Task: estimate the ML-r2SCAN+rVV10 result for amorphous Zr40Ni33Co21Hf6 oxide (remark: a learned potential made the glass).
Answer: volumetric mass density 5.96 g/cm3

Task: estimate the ML-r2SCAN result for K2BiAs3PdO12 (space group #33) (at T = 300 K).
Answer: κ_lat without phonon-isotope scattering 0.75 W/mK